Estimated by a model fitted to DFT

tetragonal VNi3(001)/kesterite Cu2ZnSnS4(001) interface
functional: ML-estimated r²SCAN+rVV10
remark: this method failed a lab check: work of separation
work per unit area to separate the interface into two free surfaces: 2.9 J m-2

rhombohedral Sb(0001)/pyrochlore Bi2Ir2O7(100) interface
functional: ML-estimated r²SCAN+rVV10
work per unit area to separate the interface into two free surfaces: 0.6 J m-2

cubic NiAl(110)/cubic YPd3(110) interface
functional: ML-estimated r²SCAN+rVV10
work per unit area to separate the interface into two free surfaces: 3.6 J m-2

I41/amd Sn(101) on Pnnm PtO2(010)
functional: ML-estimated r²SCAN+rVV10
remark: this method failed a lab check: work of separation
work per unit area to separate the interface into two free surfaces: 2.9 J m-2

MoC(10−10) (tungsten carbide structure)–La(111) interface
functional: ML-estimated r²SCAN+rVV10
remark: this method has passed no lab check, and failed one on pairs that react
reversible work per unit area to separate the interface into two free surfaces: 3.7 J m-2

hexagonal TaS2(0001)/orthorhombic CaTi2O4(001) interface
functional: ML-estimated r²SCAN+rVV10
work per unit area to separate the interface into two free surfaces: 2.1 J m-2

hexagonal CaAgP(10-10)/hexagonal SrCuAs(11-20) interface
functional: ML-estimated r²SCAN+rVV10
work per unit area to separate the interface into two free surfaces: 1.9 J m-2

Pm-3m ZrIr3(111) on Fm-3m Cu(111)
functional: ML-estimated r²SCAN+rVV10
work per unit area to separate the interface into two free surfaces: 3.8 J m-2

A15 Nb3Te(110)/CsCl-type PrCd(110) interface
functional: ML-estimated r²SCAN+rVV10
work per unit area to separate the interface into two free surfaces: 2.9 J m-2

bcc Cs(111)/tetragonal TaO2(100) interface
functional: ML-estimated r²SCAN+rVV10
work per unit area to separate the interface into two free surfaces: 0.9 J m-2

bcc V(110)/trigonal Ta2C(0001) interface
functional: ML-estimated r²SCAN+rVV10
work per unit area to separate the interface into two free surfaces: 5.6 J m-2

hexagonal VB2(10-11)/L10 NbIr(110) interface
functional: ML-estimated r²SCAN+rVV10
work per unit area to separate the interface into two free surfaces: 4.7 J m-2

cubic VH2(110)/fcc Ag(100) interface
functional: ML-estimated r²SCAN+rVV10
work per unit area to separate the interface into two free surfaces: 1.9 J m-2

La-terminated La2SiO5(010) (X1 oxyorthosilicate structure)–La(001) interface
functional: ML-estimated r²SCAN+rVV10
remark: this method failed a lab check: a work of adhesion's change between two substrates
reversible work per unit area to separate the interface into two free surfaces: 1.3 J m-2

P63/mmc Os(10-10) on P-3m1 Mg3Sb2(10-11)
functional: ML-estimated r²SCAN+rVV10
remark: this method failed a lab check: work of separation
work per unit area to separate the interface into two free surfaces: 2.3 J m-2

rhombohedral HgIn(11-20)/MoSi2-type OsAl2(001) interface
functional: ML-estimated r²SCAN+rVV10
remark: this method failed a lab check: work of separation
work per unit area to separate the interface into two free surfaces: 1.6 J m-2